Surrogate-model predictions

When B-ended TiB2(0001) (aluminium diboride structure) covered by Ce(001) is calculated with surrogate r²SCAN+rVV10 (remark: this method has passed no lab check, and failed one on pairs that react), the work of separation is 5.1 J m-2. We ran surrogate r²SCAN+rVV10 on P63/mmc Dy(10-10) on Pnma ZrPtGe(100) and found that its work of separation is 3.38 J m-2. We ran surrogate r²SCAN+rVV10 on Pm-3m ErMg(110) grown on Cmc21 Si2N2O(110) (remark: this method failed a lab check: work of separation) and found that its work of separation is 2.95 J m-2. When P42/n Nb3Si(100) grown on Fm-3m Au(100) is calculated with surrogate r²SCAN+rVV10, the work of separation is 3.47 J m-2. We ran surrogate r²SCAN+rVV10 on Fm-3m Cu(111) grown on I4/mmm MoSi2(110) and found that its work of separation is 3.61 J m-2. We ran surrogate r²SCAN+rVV10 on Im-3m W(100) grown on Immm LiC(011) (remark: this method failed a lab check: work of separation) and found that its work of separation is 2.66 J m-2. When I4/mcm Cr5B3(001) grown on Fm-3m Ag(100) is calculated with surrogate r²SCAN+rVV10, the work of separation is 3.03 J m-2. When F-43m HfPdSn(100) grown on Pm-3m KHgF3(110) is calculated with surrogate r²SCAN+rVV10, the work of separation is 2.41 J m-2. We ran surrogate r²SCAN+rVV10 on Pnma Co2Si(001) on Fm-3m Ag(111) and found that its work of separation is 2.56 J m-2. We ran surrogate r²SCAN+rVV10 on P63/m Nb3Se4(11-20) grown on Fm-3m BaTe(100) (remark: this method failed a lab check: work of separation) and found that its work of separation is 0.36 J m-2. We ran surrogate r²SCAN+rVV10 on Pbcn W2C(101) grown on P-6m2 MoP(10-11) and found that its work of separation is 4.15 J m-2. We ran surrogate r²SCAN+rVV10 on YPO4(100) (zircon structure) covered by Al(111) (remark: this method failed a lab check: a work of adhesion's change between two substrates) and found that its work of separation is 0.6 J m-2.